Task: estimate the ML-r2SCAN+rVV10 result for Nb2O3F3 (C2/c).
Answer: universal elastic anisotropy (AU) 2.57

Task: estimate the ML-r2SCAN result for Sn6O (P-31m).
Answer: universal elastic anisotropy (AU) 0.84

Task: estimate the ML-r2SCAN+rVV10 result for Sr2SnS4 (Ama2).
Answer: universal elastic anisotropy (AU) 0.46

Task: estimate the ML-r2SCAN result for VW2 (P-3m1).
Answer: universal elastic anisotropy (AU) 0.177

Q: What does ML-r2SCAN give for Ca2InSbO6 (P21/c)?
A: The universal elastic anisotropy (AU) is 0.083.

Task: estimate the ML-r2SCAN result for CaZr(AsO4)2 (Fmm2).
Answer: universal elastic anisotropy (AU) 1.15

Q: What does ML-r2SCAN+rVV10 give for MoSb2 (P21/m)?
A: The universal elastic anisotropy (AU) is 0.63.

Q: What does ML-r2SCAN give for MgPt2O5F3 (P-4)?
A: The universal elastic anisotropy (AU) is 1.28.

Q: What does ML-r2SCAN give for Pd2B (Fddd)?
A: The universal elastic anisotropy (AU) is 1.14.

Task: estimate the ML-r2SCAN result for Ti4N3O (R-3m).
Answer: universal elastic anisotropy (AU) 0.195

Task: estimate the ML-r2SCAN result for MgSe (P63/mmc).
Answer: universal elastic anisotropy (AU) 0.084

Q: What does ML-r2SCAN give for Si4ZnAmO2 (P-6m2)?
A: The universal elastic anisotropy (AU) is 0.52.

Task: estimate the ML-r2SCAN result for Zr3Au4Ge2 (P-62m).
Answer: universal elastic anisotropy (AU) 0.46

Q: What does ML-r2SCAN+U give for Ag2AlF6 (P-1)?
A: The universal elastic anisotropy (AU) is 4.2.

Q: What does ML-r2SCAN give for SrNiF4 (C2/c)?
A: The universal elastic anisotropy (AU) is 0.94.

Task: estimate the ML-r2SCAN result for Y3TaAg4 (R3).
Answer: universal elastic anisotropy (AU) 0.49

Q: What does ML-r2SCAN+U give for MnMg(SO4)2 (P-1)?
A: The universal elastic anisotropy (AU) is 0.65.

Q: What does ML-r2SCAN give for CrFeAs3P (P-421m)?
A: The universal elastic anisotropy (AU) is 0.29.

Task: estimate the ML-r2SCAN result for Y2Ga3AlGe4 (P-4m2).
Answer: universal elastic anisotropy (AU) 3.6

Task: estimate the ML-r2SCAN+rVV10 result for BaSrSiS4 (P21/m).
Answer: universal elastic anisotropy (AU) 2.25

Q: What does ML-r2SCAN give for CuZn2MnO4 (Amm2)?
A: The universal elastic anisotropy (AU) is 1.26.

Task: estimate the ML-r2SCAN result for La6SnGe7Pt4 (I4/mmm).
Answer: universal elastic anisotropy (AU) 0.269

Q: What does ML-r2SCAN+rVV10 give for La4IrSSe2 (P2/m)?
A: The universal elastic anisotropy (AU) is 0.69.

Q: What does ML-r2SCAN give for MgV2Al20 (Fd-3m)?
A: The universal elastic anisotropy (AU) is 0.051.

Task: estimate the ML-r2SCAN result for Zr2Sc6AsC4 (Ibam).
Answer: universal elastic anisotropy (AU) 0.220

Task: estimate the ML-r2SCAN result for Zr2Co9H7 (Pm).
Answer: universal elastic anisotropy (AU) 0.258

Task: estimate the ML-r2SCAN+U result for Ca2Mn9Se13 (P-1).
Answer: universal elastic anisotropy (AU) 0.50

Q: What does ML-r2SCAN+rVV10 give for BaCa2ScTe4 (P2/m)?
A: The universal elastic anisotropy (AU) is 1.17.

Q: What does ML-r2SCAN give for Pd13Te5 (C2/m)?
A: The universal elastic anisotropy (AU) is 0.63.

Task: estimate the ML-r2SCAN result for Ba2GaTa7 (P-4m2).
Answer: universal elastic anisotropy (AU) 1.90

Q: What does ML-r2SCAN give for Mg3Sc3Ni2Ru4 (P4/mmm)?
A: The universal elastic anisotropy (AU) is 0.278.

Q: What does ML-r2SCAN give for CuCr(SO4)2 (P-1)?
A: The universal elastic anisotropy (AU) is 1.44.